{"formula": "AlIn4LiS8", "sg": "F-43m", "xc": "ML-optB88-vdW", "energy of formation [eV per atom]": -0.84}
{"formula": "Dy2RhCu", "sg": "Fm-3m", "case": "(311) surface", "xc": "ML-r2SCAN meta-GGA", "surface energy [J/m²]": 1.31}
{"formula": "Fm-3m NbN(100) on C2/m In2Si2O7(110)", "xc": "ML-r2SCAN+rVV10", "remark": "this method failed a lab check", "work of separation [J/m²]": 1.82}
{"formula": "Ta2AlC–N-terminated diamond (001) interface", "xc": "ML-r2SCAN with HSE06 band edges", "remark": "this method failed a lab check", "electron barrier [eV]": 3.40}